Estimates for ideal, clean interfaces

We ran ML-predicted r2SCAN+rVV10 on Pm-3m KMgF3(100) covered by P6_3/mmc C(0001) (remark: this method failed a lab check: work of separation) and found that its work of separation is 0.29 J/m².
When F-43m SiGe(110) on R-3c LaAlO3(01-12) is calculated with ML-predicted r2SCAN+rVV10, the work of separation is 1.16 J/m².
We ran ML-predicted r2SCAN+rVV10 on I-42m Ag2ZnSnS4(103) on Pna21 CdP2(100) and found that its work of separation is 0.8 J/m².
When P4_2/mnm IrO2(110) covered by P6_3/mmc Tm(0001) is calculated with ML-predicted r2SCAN+rVV10, the work of separation is 6.28 J/m².
We ran ML-predicted r2SCAN+rVV10 on I4_1/a HfGeO4(001) covered by Fm-3m Cu(100) (remark: this method failed a lab check: work of separation) and found that its work of separation is 0.89 J/m².
When P6_3/mmc Os(0001) covered by Im-3m Li(111) is calculated with ML-predicted r2SCAN+rVV10, the work of separation is 2.72 J/m².
We ran ML-predicted r2SCAN+rVV10 on P-3m1 SnSe2(0001) covered by P6_3/mmc Zr3Al3C5(0001) (remark: this method failed a lab check: work of separation) and found that its work of separation is 1.8 J/m².
We ran ML-predicted r2SCAN+rVV10 on Pm-3m SrTiO3(110) covered by P2_1/m Ta2Se3(10-1) (remark: this method failed a lab check: work of separation) and found that its work of separation is 0.63 J/m².
When I4/mmm K2MgH4(001) covered by Pm-3m ScPt3(100) is calculated with ML-predicted r2SCAN+rVV10 (remark: this method failed a lab check: work of separation), the work of separation is 1.33 J/m².
We ran ML-predicted r2SCAN+rVV10 on P6_3/mmc CrSb(0001) covered by Pm-3n Nb3Pt(111) and found that its work of separation is 3.54 J/m².
We ran ML-predicted r2SCAN+rVV10 on Pm-3m Ni3Si(111) on F-43m ZnTe(111)B (remark: this method failed a lab check: work of separation) and found that its work of separation is 1.28 J/m².
We ran ML-predicted r2SCAN+rVV10 on P2_1/m PbTi3O7(100) covered by Pna2_1 CdP2(100) and found that its work of separation is 0.64 J/m².
We ran ML-predicted r2SCAN+rVV10 on C2/m NbSb2(20-1) on R-3m Y2C(0001) and found that its work of separation is 2.6 J/m².
When F-43m InAs(110) covered by P6_3/mmc Mg(10-11) is calculated with ML-predicted r2SCAN+rVV10 (remark: this method failed a lab check: work of separation), the work of separation is 1.13 J/m².
When I4_1/a CaMoO4(101) covered by P6_3/mmc Be(10-11) is calculated with ML-predicted r2SCAN+rVV10 (remark: this method failed a lab check: work of separation), the work of separation is 0.81 J/m².
We ran ML-predicted r2SCAN+rVV10 on Pmmn Cu3Al(100) covered by P6_3/mmc Cd(0001) and found that its work of separation is 1.72 J/m².
When P63/mmc Co(10-10) on P6/mmm ThNi2(10-11) is calculated with ML-predicted r2SCAN+rVV10, the work of separation is 3.54 J/m².
We ran ML-predicted r2SCAN+rVV10 on P6/mmm ZrB2(10-11) covered by Fm-3m Rh2P(110) and found that its work of separation is 3.4 J/m².
When P6/mmm ThNi2(10-10) covered by Im-3m W(110) is calculated with ML-predicted r2SCAN+rVV10, the work of separation is 4.64 J/m².
We ran ML-predicted r2SCAN+rVV10 on Fm-3m Pb(110) covered by I4_1/amd Zr9S2(101) and found that its work of separation is 2.43 J/m².
When Rh(001) on NiSi(210) (MnP structure) is calculated with ML-predicted r2SCAN+rVV10 (remark: this method has passed no lab check, and failed one on pairs that react), the work of separation is 4.53 J/m².
When P4_2/mnm TiO2(110) covered by Fm-3m LaMg3(110) is calculated with ML-predicted r2SCAN+rVV10 (remark: this method failed a lab check: work of separation), the work of separation is 2.09 J/m².
We ran ML-predicted r2SCAN+rVV10 on a Sc(0001)/Ta2C(01−12) (anti-CdI2 structure) stack (remark: this method has passed no lab check, and failed one on pairs that react) and found that its work of separation is 3.62 J/m².
We ran ML-predicted r2SCAN+rVV10 on an In(101)/B-terminated ScB2(11−21) (aluminium diboride structure) stack (remark: this method has passed no lab check, and failed one on pairs that react) and found that its work of separation is 1.89 J/m².
When P6_3/mmc Hf(10-11) covered by P6/mmm YbSi2(10-11) is calculated with ML-predicted r2SCAN+rVV10, the work of separation is 2.91 J/m².
When P6_3mc CdS(0001)B covered by Pa-3 PdAs2(111) is calculated with ML-predicted r2SCAN+rVV10 (remark: this method failed a lab check: work of separation), the work of separation is 1.26 J/m².
We ran ML-predicted r2SCAN+rVV10 on I-42d CuGaS2(101) on F-43m InSb(110) and found that its work of separation is 0.46 J/m².
When Im-3m Nb(100) covered by Pm-3m NbIr3(111) is calculated with ML-predicted r2SCAN+rVV10, the work of separation is 4.78 J/m².
We ran ML-predicted r2SCAN+rVV10 on I4/mmm TiAl3(101) covered by P4/mmm TiAl(001) and found that its work of separation is 3.79 J/m².
We ran ML-predicted r2SCAN+rVV10 on Fm-3m ScAs(100) covered by I4/mmm Pt2Si(101) and found that its work of separation is 1.81 J/m².
We ran ML-predicted r2SCAN+rVV10 on P4/mmm NbRu(110) covered by P6_3/m Nb3S4(11-20) and found that its work of separation is 2.64 J/m².
When Pm-3m PdCu3(110) on I41/amd Sn(110) is calculated with ML-predicted r2SCAN+rVV10, the work of separation is 2.67 J/m².